According to ML-r2SCAN+U, Ba1 O9 U2 Zr1 (space group P-3m1) has a saturation magnetization of 0.035 T.